ML-r²SCAN+rVV10 gives amorphous Ag69As31 (remark: a learned potential made the glass) a density of 8.38 g/cm^3.